Machine-learning estimates, not calculations

With ML-r²SCAN+rVV10, we obtain for manganese arsenide (101̄1) (P6₃/mmc)/iridium oxide (100) (P4₂/mnm) a work of separation of 2.72 J/m². Calculations on IrGe(101) (Pnma)/technetium(0001) (P6₃/mmc) with ML-r²SCAN+rVV10 yield a work of separation of 3.91 J/m². With ML-r²SCAN+rVV10, we obtain for Nb₃Te₄(101̄0) (P6₃/m)/Pd₃S(001) (Cmcm) a work of separation of 1.92 J/m². With ML-r²SCAN+rVV10, we obtain for I4/m Zr5Te4(100) on P42/mnm RuO2(100) a work of separation of 3.15 J/m². With ML-r²SCAN+rVV10, we obtain for lutetium(101̄0) (P6₃/mmc)/copper aluminum diselenide (103) (I4̄2d) (remark: this method failed a lab check: work of separation) a work of separation of 2.38 J/m². Calculations on CuRhO₂(101̄1) (R3̄m)/magnesium oxide (100) (Fm3̄m) with ML-r²SCAN+rVV10 yield a work of separation of 1 J/m². Calculations on lead(111) on a B-type pentoxide-structured tantalum pentoxide (110) substrate with ML-r²SCAN+rVV10 (remark: this method failed a lab check: a work of adhesion's change between two substrates) yield a work of separation of 0.56 J/m². Calculations on PtCoO₂(0001) (R3̄m)/rubidium hexachloroplumbate (111) (Fm3̄m) with ML-r²SCAN+rVV10 (remark: this method failed a lab check: work of separation) yield a work of separation of 2.08 J/m². With ML-r²SCAN+rVV10, we obtain for tungsten carbide (101̄1) (P6̄m2)/dicalcium germanide (001) (Pnma) (remark: this method failed a lab check: work of separation) a work of separation of 2.09 J/m². With ML-r²SCAN+rVV10, we obtain for titanium monosilicide (210) (Pnma)/lithium(100) (Im3̄m) a work of separation of 1.58 J/m². Calculations on molybdenum(110) (Im3̄m)/niobium(110) (Im3̄m) with ML-r²SCAN+rVV10 yield a work of separation of 5.02 J/m². Calculations on gallium oxide (101̄1) (R3̄c)/yttrium orthoaluminate (110) (Pnma) with ML-r²SCAN+rVV10 yield a work of separation of 2.61 J/m².